Provenance: each value below was estimated by a machine-learned model emulating the named method, and none was calculated or measured. Some random noise has been added.

When an interstitial F atom at the buried interface of AuGa-covered Ge (110) (remark: an idealized interface) is treated with ML-predicted r2SCAN, the segregation energy (minimum dopant energy over interface sites minus its energy within the semiconductor) is -1.5 eV.
For the dopant segregation energy (best interface site relative to the semiconductor interior, negative if the interface is preferred) for the WGe2/Si (110) heterointerface hosting an extra S atom between lattice sites (remark: an idealized interface), the ML-predicted r2SCAN value is about -1.76 eV.
What does ML-predicted r2SCAN give for the bulk-to-interface transfer energy (dopant energy at the best interface site minus that in the semiconductor) of the Te-on-Si substitution where ScZn meets Si (001) (remark: an idealized interface)? about -3.0 eV.
System: La on Si's site next to interstitial Pd in ZrSiO4 (I41/amd); functional: ML-predicted HSE06; pair binding energy (neutral pair from neutral constituents, positive means attraction): 6.1 eV.
In the ML-predicted r2SCAN description of a layer of Co (0001) on a substrate of B-type pentoxide-structured Ta2O5 (100) with B at an areal density of 12.5 nm^-2 sandwiched between them (remark: not checked against measurements), the impurity-modified work of separation is about 0.9 J m-2.
Estimated total binding energy (neutral cluster relative to all its separate neutral parts, positive if bound) for the dopant-decorated vacancy Zn2In2V in diamond cubic Si (ML-predicted HSE06): about 6.67 eV.
[ML-predicted HSE06] The binding energy (positive if they attract) (between neutral defects) for the molybdenum–scandium complex (Mo_i–Sc_i) in elemental silicon (Si) is about 1.0 eV.
Based on ML-predicted r2SCAN, the bulk-to-interface transfer energy (dopant energy at the best interface site minus that in the semiconductor) for Te on the Ge sublattice at the Hf2Au/Ge (110) interface (remark: an idealized interface) is estimated at -2.8 eV.
As for Zr on Ge's site next to interstitial Ru in zinc-blende SiGe (F-43m, an ordered alloy), the association energy (> 0 is attractive) for neutral pair from neutral constituents with ML-predicted HSE06 comes out at 2.0 eV.
With exchange and correlation described by ML-predicted HSE06, the total binding energy (fully separated minus clustered, neutral charge states throughout) for the vacancy-dopant cluster CBiV in diamond-cubic germanium is about 2.0 eV.
If you need the binding energy of the complex (energy cost of separating the pair) for neutral pair from neutral constituents for the Pd-Zn pair (Pd_Ge–Zn_i) in zinc blende Si0.5Ge0.5 (alloy with ordered site occupancy), ML-predicted HSE06 gives about 1.7 eV.
In ML-predicted HSE06, the trapping energy (energy released when the neutral cluster binds one more neutral interstitial) associated with an interstitial Ta atom added to a complex of one vacancy and two N on adjoining lattice sites in Si-I is 2.5 eV.
For the As-Cl pair (As_Ti–Clᵢ) in rutile TiO₂, we find the ML-predicted HSE06 pairing energy (neutral pair from neutral constituents, > 0 is attractive) to be 2.8 eV.
In this work, the E_b (positive means attraction) for neutral defects for the complex formed by As-site Cl and interstitial O in zinc-blende AlAs (F-43m, No. 216) at the ML-predicted HSE06 level is 3.3 eV.
Question: For the complex formed by an Al-on-Si substitution and a Sb-on-Si substitution (Al_Si–Sb_Si) in zinc-blende SiGe (ordered arrangement of the alloy atoms), what is the binding energy (neutral defects, positive = bound) in ML-predicted HSE06? Answer: 1.2 eV.
The ML-predicted HSE06 functional places the pairing energy (isolated defects minus complex) for neutral defects for interstitial Ag next to interstitial Ni in 3C-SiC (F-43m) at 1.99 eV.
ML-predicted HSE06 predicts the binding energy (positive if they attract) (between neutral defects) for a pair made of substitutional tin and the scandium interstitial (Sn_Si–Sc_i) in diamond cubic Si (Fd-3m) to be 0.7 eV.
The ML-predicted HSE06 result for the complex binding energy for neutral defects (isolated defects minus complex) of the C-H pair (C_P–H_i) in 3C-gallium phosphide is 2.9 eV.
